According to ML-r2SCAN shifted to the HSE06 gap, LiInP₂O₇ (space group No. 4) has a refractive index n (λ = 589 nm) of 1.6. According to ML-r2SCAN+U, NiScGaTe₄ (space group No. 74) (at a temperature of 300 K) has a heat-capacity-weighted anharmonic linewidth (% of frequency) of 1.7. According to ML-r2SCAN shifted to the HSE06 gap, CuHfO₄ (space group No. 14) has a static electronic birefringence of 0.5. According to ML-r2SCAN+rVV10 and r2SCAN, Sr4BiPO (space group I4mm) has a sum of IR intensities of 3624 km/mol. According to ML-r2SCAN+rVV10, SrC₃ (space group No. 2) has a crystal density of 3.3 g/cm³. At the ML-r²SCAN level, ScCoNiSn (space group No. 216) shows an absorptive part ε2 of the interband dielectric function averaged from 800 to 2500 nm of 15. At the ML-r²SCAN level, Sc₁₀Se₆S₉ (space group No. 164) (at a temperature of 300 K) shows a phonon thermal conductivity parallel to c of 2.0 W m⁻¹ K⁻¹. According to ML-r²SCAN, La2In2Sn (space group Cmcm) has a resistivity × MFP along the best axis of 20 ×10⁻¹⁶ Ω m².